Properties predicted by machine learning (not simulated directly).

ML-r2SCAN meta-GGA gives La$_{2}$SbO (space group P4/nmm) a B$_{0}$ of 74 GPa. ML-HSE06+SOC predicts that Ge/In$_{0.125}$Al$_{0.0625}$Ga$_{0.8125}$As$_{0.3125}$P$_{0.6875}$, pseudomorphic on GaAs(001) (remark: this method failed a lab check) has a conduction band offset ΔE$_{c}$ (positive if lower in the first layer) of 0.22 eV. an ML model of a dielectric-dependent hybrid+SOC predicts that β-Al$_{0.75}$In$_{0.5}$Ga$_{0.75}$O$_{3}$/β-Ga$_{2}$O$_{3}$, pseudomorphic on β-Al$_{0.75}$Ga$_{1.25}$O$_{3}$($\bar{2}$01) (remark: this method failed a lab check) has a valence band offset ΔE$_{v}$ (positive if lower in the second layer) of 0.36 eV. ML-r2SCAN+rVV10 predicts that the (001) CsHo$_{3}$Te$_{5}$ surface (space group Pnma) (from the bulk band edges) (remark: 4f levels left out) has an ionization potential of 4.19 eV. ML-r2SCANh gives K$_{2}$BeO$_{2}$ (space group P3) a high-frequency relative permittivity of 2.44. ML-r2SCAN with HSE06 band edges gives N replacing Se (N$_{Se}$) in Ta$_{2}$Pt$_{3}$Se$_{8}$ (space group Pbam) (remark: further charges may be stable) a (0/−) defect level above the top of the valence band of 0.49 eV. ML-r2SCAN+rVV10 gives the (0001) TlLaSe$_{2}$ surface (space group R$\bar{3}$m) an ionization potential of 4.59 eV. ML-HSE06 hybrid DFT predicts that diniobium pentoxide (Nb$_{2}$O$_{5}$) (space group Cc) has an estimated VBM–CBM gap of 3.86 eV. ML-r2SCAN+rVV10 with HSE06 band edges gives rhombohedral BaTiO$_{3}$(11$\bar{2}$0) on TaON(100) a valence band offset ΔE$_{v}$ (positive if lower in the substrate) of -1.22 eV. ML-r2SCAN on a learned potential's paths gives V$_{O}$ migration in CaThO$_{3}$ (space group Pnma) (ion charge: -2, path: the easiest) a migration energy barrier of 0.44 eV. ML-r2SCAN meta-GGA predicts that non-crystalline B-Fe-Mo-Zr (23 at.% Fe, 22 at.% Mo and 7 at.% Zr, balance B) (remark: a learned potential made the glass) has a gravimetric density of 7.28 g/cm³. ML-r2SCAN+D4 gives ThRe4Si2 (space group Pnnm) an enthalpy of formation of -0.50 eV/atom.